Compound & Space group & Method & Highest zone-center longitudinal optical phonon frequency [cm-1] \\
\hline
Cd2I3Br & P2/m, monoclinic & ML-r²SCAN+rVV10 & 170 \\